ML-r2SCAN+rVV10 predicts that Bi2InNaCs2 (Ibam) has a volume per atom of 41 Å3/atom.

ML-r²SCAN predicts that Os7V2C (R3m) has a dip reflectivity R_dip of 59 %.